Estimates, from a fitted model

Each compound, then its ML-estimated energy gap [eV]
I4PrSr 1.97
Ba3Tm2(SbS4)4 2.05
Ba1.724H2.447Cl0.96F0.04 3.21
Ag2HgGeS4 1.82
H3N3O4Rb2Ti3 2.69
NiSe8V4 0.23
Bi3Fe3O12Sc2 1.93
Ho0.75Tl0.25Cr3B4O12 3.27
beryllium tetrafluoroborate (Be(BF4)2) 11.63
Ag3ClS 1.23
KGd0.04Sm0.96S2 3.60
LiCa0.96Ba0.04ScF6 9.69
Br6Cl9Eu3K2Pd 1.92
Cu0.98Mn0.02Rh2O4 0.90
SrGaBiSe4 (C2/m) 1.48
Os0.1Ru0.9AsS 1.08
LiCr0.33Mn1.67O4 1.32
rubidium triiodide (RbI3) 1.69
Mg2AgAlS4 3.52
Be0.3Zn0.7O 4.17
VCuN2 0.82
CdHoO3 3.51
GaGdMgO4 5.37
B8Nd15O25 2.44
Zn0.81Hg0.19Se 1.57
C4H19Cs19Cd7N4S19 2.92
Na0.51Ag0.49AlS2 3.37
BiOPbSe 0.57
SrAg2WSe4 1.34
AsBr17Ce3P3S5 2.50
GaBi2H15C5Br4 2.48
Ga2CuS0.6Se3.4 1.61